Predictions of a model fitted to DFT for real and hypothetical materials (not calculations).

[ML-r²SCAN] Cu2Sc2O5 (P21) (remark: without LO-TO splitting): highest zone-center phonon frequency = 658 cm-1
[ML-r²SCAN] monoclinic AlBS2Se4Tl2 (P2_1/c): electronic permittivity by r2SCAN = 6.69